Machine-learning estimates (not calculations).

crystal & space group & theory & reflectance at 550 nm [%] \\
\hline
CaHfInOs3Rh & Pnma & ML-DFT-r2SCAN & 54.9 \\
Ti3Pd4Zn4 & Immm & ML-DFT-r2SCAN & 57.2 \\
MnNb5W4 & P4/mmm, #123 & ML-DFT-r2SCAN & 55.5 \\
TiMgAg2 & Fm-3m & ML-DFT-r2SCAN & 45.6 \\
CHf3InN & P-3m1, #164 & ML-DFT-r2SCAN & 53.3 \\
Al2Cu13MoNdSi3 & Cm, #8 & ML-DFT-r2SCAN & 57.5 \\
Ga2ScZn4 & Cmmm, #65 & ML-DFT-r2SCAN & 60.9 \\
MnMo4Ti & C2/m, #12 & ML-DFT-r2SCAN & 60.1 \\
YAl6Cu4Au18 & R-3m & ML-DFT-r2SCAN & 67.9 \\
Ag20As12F8Ir5 & C2/c, #15 & ML-DFT-r2SCAN & 39.1 \\
LiSmSn2 & Cmcm, #63 & ML-DFT-r2SCAN & 52.1 \\
Al6CuGa8 & P4mm, #99 & ML-DFT-r2SCAN & 86.2 \\
Ba6Ga3Pd4Zn2 & I-4m2, #119 & ML-DFT-r2SCAN & 51.9 \\
HoNiGe & R-3 & ML-DFT-r2SCAN & 48.3 \\
SbPtAu & Pmmn & ML-DFT-r2SCAN & 61.2 \\
Y2Al4Ge3Sb & P-4m2 & ML-DFT-r2SCAN & 58.7 \\